These calculated values have been blurred a little, so none is exact

At the approximate HSE06 hybrid DFT level, Ca on Ga's site next to Mg on Ga's site in wurtzite GaN [P63mc] (remark: the host may rearrange around Ca_Ga–Mg_Ga(+1)) shows an Ec − ε(+1/0) of 2.86 eV. According to approximate HSE06 hybrid DFT, H_i in β-SiC has an Ec − ε(+1/−1) of 0.22 eV. According to approximate HSE06 hybrid DFT, F_O-V_Be in wurtzite BeO [P63mc, hexagonal] has an Ec − ε(+1/0) of 8.4 eV. According to approximate HSE06 hybrid DFT, N_O-V_O in monoclinic HfO2 [P21/c, monoclinic] has an Ec − ε(0/−1) of 1.53 eV. At the approximate HSE06 hybrid DFT level, O_F-Y_Ca in fluorite CaF2 (remark: the host may rearrange around O_F–Y_Ca(-2)) shows an Ec − ε(0/−2) of 0.39 eV. At the approximate HSE06 hybrid DFT level, S_O-V_Ga in β-Ga2O3 (remark: S_O–v_Ga(+3) can rearrange into a lower defect; S_O–v_Ga can rearrange into a lower defect) shows an Ec − ε(+3/0) of 1.07 eV. According to approximate HSE06 hybrid DFT, H_i-O_i in baddeleyite (ZrO2) has an Ec − ε(+1/−1) of 3.31 eV. At the approximate HSE06 hybrid DFT level, Ca_Y-F_O in C-type Y2O3 (remark: a level of Ca_Y–F_O(-1) may be missing) shows an Ec − ε(0/−1) of -0.04 eV. According to approximate HSE06 hybrid DFT, W_Hf-H_i in ordered Hf0.5Zr0.5O2 [Pc, monoclinic] (alloy with ordered site occupancy) (remark: some electrons of W_Hf–H_i(-3) may be the host's own) has an Ec − ε(−2/−3) of 1.1 eV. According to approximate HSE06 hybrid DFT, N_O-Si_Hf in hafnon (HfSiO4) has an Ec − ε(0/−1) of 4.92 eV. At the approximate HSE06 hybrid DFT level, S on N's site next to interstitial H in BN [F-43m] (remark: S_N–H_i(+2) is lower with its parts further apart) shows an Ec − ε(+2/0) of 2.99 eV. At the approximate HSE06 hybrid DFT level, C_S-F_S in 2H-MoS2 shows an Ec − ε(0/−1) of 0.88 eV.